Estimates, from a fitted model

ML-estimated formation enthalpy [eV/atom]:
Li2Zn2CuBr8 (lithium zinc copper bromide): -1.20
BiSb (bismuth antimonide): -0.03
Ga-Pd compound Ga6Pd: -0.26
Ta0.81Se1.92S0.08: -0.81
Ca2HgN2 [I4/mmm]: -0.67
Cu4Au3: -0.06
TmBr3 (thulium bromide): -2.16
Ir0.73Sn0.27O2 (iridium tin oxide): -1.08
Fe2Ge (iron germanide): -0.08
EuBr3: -2.03
Co2Sn2Te4Se3: -0.30
Ti-Sn compound Ti3Sn: -0.38
Ta-Zr compound Ta3Zr: -0.04
Mg0.68Fe0.32O (magnesium iron oxide): -2.58
Ca2YCu3O7 [Pmmm]: -2.18
Ti3P (titanium phosphide): -0.89